Output of a DFT surrogate for possibly hypothetical materials (not simulated directly)

compound	symmetry	case	theory	remark	result
tetragonal NaCa₂Co₈Be₃Ag₅	P4/mmm	-	ML-r2SCAN meta-GGA	-	estimated energy band gap 0.00 eV
hexagonal RhSb (202̄1) surface	P6₃/mmc	-	ML-r2SCAN meta-GGA	-	electron work function 4.73 eV
Mg5CdO6	C2/m	Li on Cd's site	ML-DD-RSH-CAM	further charges may be stable	ε(0/-1) − E_v 1.34 eV
film of BaF₂(111) (Fm3̄m) on InGaAs₂(100) (P4̄m2) [zincblende (110)]	-	-	ML-r²SCAN+rVV10 with HSE06 band edges	-	valence band lineup (BaF₂ measured from InGaAs₂) -5.52 eV
hexagonal Ti₃Ga (202̄1) surface	P6₃/mmc	-	ML-r2SCAN meta-GGA	-	electron work function 4.10 eV
junction between SrTiO₃ and BaSnO₃, strained to La₀.₅Bi₀.₅ScO₃ (001)	-	-	an ML model of a dielectric-dependent hybrid with spin–orbit coupling	this method failed a lab check	conduction band lineup (BaSnO₃ measured from SrTiO₃) -0.73 eV
melt-quenched amorphous B₂O₃-Al₂O₃-TiO₂-SiO₂ (molar ratio 26:26.7:29:18.3)	-	-	ML-r²SCAN+rVV10	a learned potential made the glass	Young's modulus 83 GPa
monoclinic C₅H₃Cl₂CaI₂N	C2/c	-	ML-r²SCAN+rVV10	-	conduction-band effective mass 4.9 m0
monoclinic Ce₂NiS₄ (201) surface	P2₁/m	-	ML-r2SCAN meta-GGA	-	surface energy σ 0.62 J/m^2
orthorhombic LaYGaAl (120) surface	Amm2	-	ML-r2SCAN meta-GGA	-	electron work function 3.30 eV
PrCoBiH	P4/nmm	(001) surface	ML-r2SCAN meta-GGA	-	surface energy σ 0.82 J/m^2
MoTe₂ monolayer contacted by HfSiS	-	-	ML-r²SCAN+rVV10 with HSE06 band edges	this method failed a lab check	n-type Schottky barrier 1.00 eV
melt-quenched amorphous SrO-SiO₂-La₂O₃-MgO (molar ratio 40.2:34.6:11.7:13.4)	-	-	an ML model of a learned potential	-	mass density (ρ) 4.27 g/cm3
VPt/AlGaN₂(0001) contact	-	-	ML-r2SCAN meta-GGA	-	interfacial energy σ 1.16 J/m^2
crystalline PdRu in contact with a-SiO₂	-	-	ML-r2SCAN meta-GGA	a learned potential made the glass	unrelaxed work of adhesion 0.53 J/m^2
melt-quenched amorphous Se₈₉Te₁₁	-	-	ML-r²SCAN+rVV10	a learned potential made the glass	energy of formation from the elements 0.10 eV per atom
KBr(100) (Fm3̄m) on SrBi₂Ta₂O₉(100) (Cmc2₁)	-	-	ML-r²SCAN+rVV10	this method failed a lab check	work of separation W_sep 0.53 J/m^2
monoclinic Sr₂GeBiAs	P2₁/m	at 300 K	ML-r²SCAN+rVV10	-	lattice thermal conductivity κ_pure of isotopically pure material 1.29 W/(m K)
cubic Na₃In₂	P4₁32	-	ML-r2SCAN meta-GGA	without LO-TO splitting	maximum zone-center phonon frequency (no LO-TO splitting) 185 1/cm
triclinic Sr₂La₃Ta₃O₁₄	P1̄	-	ML-r2SCAN meta-GGA	-	G 68 GPa
orthorhombic ScZn₃Si₃F₂₁	Cmc2₁	-	ML-PBE0	-	electronic contribution to the dielectric constant 1.94
amorphous Zr36Si28Mg24Cu12 oxide	-	-	ML-r²SCAN+rVV10	a learned potential made the glass	energy of formation from the elements -3.11 eV per atom
hexagonal Sc₂Ti₅CoTc₂Mo	P6̄m2	-	ML-r2SCAN meta-GGA	-	estimated energy band gap 0.00 eV
tetragonal Sr₇Sb₃N₂	I4/mmm	-	ML-r²SCAN+rVV10	-	bulk elastic modulus 44.7 GPa
UO2(SO4)	P21/c	(011) surface, from the bulk band edges	ML-HSE06 hybrid DFT	-	ionization potential (IP) 9.97 eV
monoclinic Li₄Ca₂ScAlSiN₆	Cm	-	ML-HSEsol	-	ΔE_f -1.16 eV per atom
MoS₂ monolayer contacted by Cu(111)	-	-	ML-r²SCAN+rVV10	-	rigid work of separation 1.00 J/m^2
CsTbP4O12	P21	(011) surface, from the bulk band edges	ML-r2SCAN meta-GGA	4f levels left out	ionization potential (IP) 7.81 eV
melt-quenched amorphous Te₄₅Ge₁₈Se₁₄Si₁₂As₁₁	-	-	ML-r²SCAN+D3	a learned potential made the glass	form. energy -0.01 eV per atom
Zr₃Si₂/SiGe(110) contact	-	-	ML-r²SCAN with HSE06 band edges	this method failed a lab check	n-type Schottky barrier 0.53 eV
monoclinic Mg₂TaN₃	C2/m	S(N) defect	ML-r²SCAN with HSE06 band edges	further charges may be stable	ε(+1/0) − E_v 2.11 eV
junction between SrHfO₃ and KTaₓNb₁₋ₓO₃ (x = 0.5), strained to PbHf₀.₇₅Ti₀.₂₅O₃ (001)	-	-	an ML model of a dielectric-dependent hybrid with spin–orbit coupling	this method failed a lab check	conduction band lineup (KTa₀.₅Nb₀.₅O₃ measured from SrHfO₃) -2.77 eV